Cu2SiTe4Zn (No. 121), (101) surface, from the bulk band edges / ML-DFT-HSE06 / ionization potential 5.22 eV